Pd₂Ni₃ (110) surface (Immm); ML-r²SCAN; adsorption energy of CO by r2SCAN: -1.82 eV